We take the ML-estimated band gap of H1 Lu3 O9 Os2 to be 0.01 electron volts.

We take the ML-estimated band gap of Fe₀.₈₂Ni₀.₁₈O to be 1.91 electron volts.